formula & symmetry & theory & result \\
\hline
Mo$_{2}$Sr$_{3}$O$_{9}$ & C2/c & ML-HSE06 & high-frequency dielectric constant 4.33 \\
TaVSiO7 & P213 & ML-r²SCAN & electronic part of the relative permittivity at the r²SCAN level 3.68 \\